Approximate values: calculated results with some random noise added.

In this work, the valence-band edge of Cu$_{2}$SiSe$_{3}$ above that of RbCaF$_{3}$ for a monoclinic Cu$_{2}$SiSe$_{3}$(010)/cubic RbCaF$_{3}$(110) junction at the approximate r2SCAN+rVV10 with HSE06 band edges level is 5.5 eV.
In the case of a hexagonal GaS(0001)/tetragonal KrF$_{2}$(101) junction, the valence-band edge of GaS above that of KrF$_{2}$ from approximate r2SCAN+rVV10 with HSE06 band edges is about 4.11 eV.
In the approximate r2SCAN+rVV10 with HSE06 band edges description of an orthorhombic BeSiN$_{2}$(010)/cubic Mg$_{2}$Ge(111) junction, the valence-band edge of BeSiN$_{2}$ above that of Mg$_{2}$Ge is about -2.84 eV.
Entry for a triclinic Te$_{3}$SeO$_{8}$(001)/cubic RuSi(110) junction: approximate r2SCAN+rVV10 with HSE06 band edges valence-band edge of Te$_{3}$SeO$_{8}$ above that of RuSi = about -1.89 eV.
We report the approximate r2SCAN+rVV10 with HSE06 band edges valence-band edge of BeO above that of PbTiO$_{3}$ for P63mc BeO(10-10) on P4mm PbTiO3(210) as about -1.88 eV.
Our approximate r2SCAN+rVV10 with HSE06 band edges estimate of the valence-band edge of BP above that of AgCd$_{2}$GaS$_{4}$ for a cubic BP(111)B/wurtz-stannite AgCd$_{2}$GaS$_{4}$(110) junction is about 0.1 eV.
Evaluating the valence-band edge of RbSmS$_{2}$ above that of Bi$_{2}$GeTe$_{4}$ for a rhombohedral RbSmS$_{2}$(0001)/rhombohedral Bi$_{2}$GeTe$_{4}$(0001) junction (remark: 4f levels left out) with approximate r2SCAN+rVV10 with HSE06 band edges gives about 0.3 eV.
The approximate r2SCAN+rVV10 with HSE06 band edges number for the valence-band edge of CdSe above that of TiCoSb of a cubic CdSe(110)/cubic TiCoSb(110) junction is about -1.0 eV.
Question: For a hexagonal GaS(0001)/6H SiC(0001)B junction, what is the valence-band edge of GaS above that of SiC in approximate r2SCAN+rVV10 with HSE06 band edges? Answer: about -1.44 eV.
Result for Ia-3 Dy2O3(110) on R3m GeTe(11-20) (remark: 4f levels left out), approximate r2SCAN+rVV10 with HSE06 band edges level, valence-band edge of Dy$_{2}$O$_{3}$ above that of GeTe: about -2.98 eV.
In approximate r2SCAN+rVV10 with HSE06 band edges, the valence-band edge of LaYO$_{3}$ above that of TiPtGe associated with an orthorhombic LaYO$_{3}$(100)/cubic TiPtGe(110) junction is about -3.2 eV.
For a cubic SrTiO$_{3}$(110)/cubic AlP(110) junction, the valence-band edge of SrTiO$_{3}$ above that of AlP expected from approximate r2SCAN+rVV10 with HSE06 band edges is about -3.2 eV.
